Neural-network predictions for real and hypothetical materials (not first-principles results).

ML-r2SCAN meta-GGA run on Bi₆TeO₁₂ (R-3) finished: clamped-ion permittivity ε∞ computed with the r2SCAN functional = 5.41
ML-r2SCAN meta-GGA run on La₆SeO₁₂ (R-3) finished: ion-clamped dielectric constant = 4.26
ML-r2SCAN and r2SCAN+rVV10 run on Al₂Si₂TeSe₃ (P-1) finished: ion-clamped dielectric constant = 6.65
ML-HSE06 hybrid DFT run on CaC₂S₂O₆F₆ (R-3) finished: ion-clamped dielectric constant = 2.03
ML-HSE06 hybrid DFT run on ZnCl₂ (R-3m) finished: ion-clamped dielectric constant = 3.22
ML-HSE06 hybrid DFT run on CoGa(BO₃)₂ (R-3) finished: ion-clamped dielectric constant = 4.09
ML-r2SCAN meta-GGA run on Se₃CdAl₈O₁₆ (P2) finished: ion-clamped dielectric constant = 3.62
ML-r2SCAN meta-GGA run on Cs₂Rb₆PaSi₆Se₁₈ (Fmm2) finished: ion-clamped dielectric constant = 4.10